Estimates, from a fitted model

Columns: ML-estimated volume per atom [Å³]; ML-estimated α_L [10⁻⁶/K]; ML-estimated thermal conductivity [W/(m K)]
Se4H10O2FBr | 14.1 27.5 0.94
CaAg2Sn2 | 24 18.9 41.0
Ca2Y2Si4Na2CO16 | 12.8 10.2 1.79
Ba4NaAu10ClO18F2 | 15.9 14.5 2.18
Dy(BO2)3 | 9.7 8.7 5.5
Sr3Au6O11F2 | 14.1 11.5 2.94
HoAl3Ba2O8 | 15.3 7.3 2.04
K2Na2Al4Si19 | 21 10.4 10.4